Machine-learning estimates, not calculations

{"compound": "tetragonal Bi₂O₂Te(112) with a hexagonal Ta₂AlC(0001) overlayer", "method": "ML-estimated r²SCAN+rVV10", "remark": "this method failed a lab check: work of separation", "work of separation [J/m²]": 2.08}
{"compound": "Fd-3m C(111) on P-3m1 BaMg2As2(0001)", "method": "ML-estimated r²SCAN+rVV10", "work of separation [J/m²]": 1.9}
{"compound": "interface between Cu₃Au(111) and Mo-terminated Mo₃Si(110)", "method": "ML-estimated r²SCAN+rVV10", "remark": "this method has passed no lab check, and failed one on pairs that react", "work of separation [J/m²]": 3.94}
{"compound": "rhombohedral CuInO₂(112̄0) with an orthorhombic PtGe₂(110) overlayer", "method": "ML-estimated r²SCAN+rVV10", "remark": "this method failed a lab check: work of separation", "work of separation [J/m²]": 1.28}
{"compound": "hexagonal Zr₂InN(0001) with an orthorhombic ScGe(111) overlayer", "method": "ML-estimated r²SCAN+rVV10", "work of separation [J/m²]": 2.99}
{"compound": "tetragonal Pr₂O₂Te(103) with a cubic CdSe(110) overlayer", "method": "ML-estimated r²SCAN+rVV10", "work of separation [J/m²]": 0.63}
{"compound": "cubic Pt(111) with a hexagonal MoN(101̄0) overlayer", "method": "ML-estimated r²SCAN+rVV10", "work of separation [J/m²]": 3.49}
{"compound": "hexagonal WN(101̄0) with a tetragonal Nb₃Si(100) overlayer", "method": "ML-estimated r²SCAN+rVV10", "work of separation [J/m²]": 2.79}
{"compound": "trigonal Ge₂As₂Te₅(0001) with an orthorhombic Pd₂B(110) overlayer", "method": "ML-estimated r²SCAN+rVV10", "remark": "this method failed a lab check: work of separation", "work of separation [J/m²]": 1.2}
{"compound": "cubic MgAl₂O₄(100) with a cubic RbH(100) overlayer", "method": "ML-estimated r²SCAN+rVV10", "work of separation [J/m²]": 1.53}
{"compound": "interface between Sb(0001) and Al-terminated Ti₃AlC₂(0001)", "method": "ML-estimated r²SCAN+rVV10", "remark": "this method has passed no lab check, and failed one on pairs that react", "work of separation [J/m²]": 0.87}
{"compound": "cubic Pd(111) with a hexagonal NbGe₂(101̄0) overlayer", "method": "ML-estimated r²SCAN+rVV10", "work of separation [J/m²]": 3.78}
{"compound": "cubic AlP(100) with a rhombohedral Bi₂Te₃(0001) overlayer", "method": "ML-estimated r²SCAN+rVV10", "work of separation [J/m²]": 0.4}
{"compound": "cubic InP(100) with a tetragonal InGaAs₂(100) [zincblende (110)] overlayer", "method": "ML-estimated r²SCAN+rVV10", "work of separation [J/m²]": 1.43}
{"compound": "R-3m CuCrO2(1-102) on Fm-3m MgO(100)", "method": "ML-estimated r²SCAN+rVV10", "work of separation [J/m²]": 1.65}
{"compound": "rhombohedral Bi₂Te₂Se(0001) with a hexagonal Zn(0001) overlayer", "method": "ML-estimated r²SCAN+rVV10", "remark": "this method failed a lab check: work of separation", "work of separation [J/m²]": 0.45}
{"compound": "cubic BaSe(100) with a cubic NaI(100) overlayer", "method": "ML-estimated r²SCAN+rVV10", "work of separation [J/m²]": 0.55}
{"compound": "cubic CuI(100) with a cubic LiF(100) overlayer", "method": "ML-estimated r²SCAN+rVV10", "work of separation [J/m²]": 0.18}
{"compound": "orthorhombic AlInN₂(110) [wurtzite (10-10)] with an orthorhombic NiGe(101) overlayer", "method": "ML-estimated r²SCAN+rVV10", "remark": "this method failed a lab check: work of separation", "work of separation [J/m²]": 1.93}
{"compound": "tetragonal MgGeAs₂(001) with a tetragonal CuAu(001) overlayer", "method": "ML-estimated r²SCAN+rVV10", "remark": "this method failed a lab check: work of separation", "work of separation [J/m²]": 2.2}
{"compound": "cubic Ni₃Si(111) with a hexagonal Co(0001) overlayer", "method": "ML-estimated r²SCAN+rVV10", "work of separation [J/m²]": 4.82}
{"compound": "R-3m BaTiF6(11-20) on P213 RuSi(100)", "method": "ML-estimated r²SCAN+rVV10", "work of separation [J/m²]": 0.49}
{"compound": "Fm-3m CsF(100) on P63mc CuI(10-10)", "method": "ML-estimated r²SCAN+rVV10", "work of separation [J/m²]": 0.27}
{"compound": "interface between Na(110) and Bi₂O₃(010)", "method": "ML-estimated r²SCAN+rVV10", "remark": "this method failed a lab check: a work of adhesion's change between two substrates", "work of separation [J/m²]": 0.61}
{"compound": "orthorhombic Si₂N₂O(110) with a tetragonal TiGa₃(112) overlayer", "method": "ML-estimated r²SCAN+rVV10", "remark": "this method failed a lab check: work of separation", "work of separation [J/m²]": 2.01}
{"compound": "cubic LiH(100) with a cubic InTe(100) overlayer", "method": "ML-estimated r²SCAN+rVV10", "remark": "this method failed a lab check: work of separation", "work of separation [J/m²]": 0.39}
{"compound": "interface between Na(110) and Si-terminated Mo₅Si₃(110)", "method": "ML-estimated r²SCAN+rVV10", "remark": "this method has passed no lab check, and failed one on pairs that react", "work of separation [J/m²]": 1.31}
{"compound": "cubic TiW(111) [bcc (111)] with a hexagonal SrAg₅(0001) overlayer", "method": "ML-estimated r²SCAN+rVV10", "work of separation [J/m²]": 2.8}
{"compound": "orthorhombic IrSi(101) with a hexagonal Pd₂Si(0001) overlayer", "method": "ML-estimated r²SCAN+rVV10", "work of separation [J/m²]": 3.14}
{"compound": "cubic YP(100) with a W(110) (Im3̄m) overlayer", "method": "ML-estimated r²SCAN+rVV10", "work of separation [J/m²]": 2.64}
{"compound": "interface between CoAl(110) and B-terminated MoB₂(0001)", "method": "ML-estimated r²SCAN+rVV10", "remark": "this method has passed no lab check, and failed one on pairs that react", "work of separation [J/m²]": 3.82}
{"compound": "orthorhombic BaAg₂(011) with a monoclinic Ni₅Ge₃(100) overlayer", "method": "ML-estimated r²SCAN+rVV10", "work of separation [J/m²]": 1.98}